Estimates, from a fitted model

compound | ML-estimated modulus of rigidity [GPa]
Si0.09Ge0.91 52
Br2O3 (dibromine trioxide) 11
Ta0.1Nb0.9C0.964 200
Ta0.92Nb0.08 68
IrBCr 140
Ba0.15Cu0.85F2 26
Cr2GeIr 79
PrC0.096N0.864 61
Cr2PtSe 42
Na10In6Si3 14
Ti2Sb 42
BaFe1.7As2Co0.3 41
Hf2RuC 90
P-1 BaClF7 10